| Crystal | Space group | Theory | Interband ε2 at 5 eV |
|---|---|---|---|
| tetragonal Fe₁₅Cu₃Pd₄Rh₆N₆ | P4/mmm | ML-r²SCAN | 7.7 |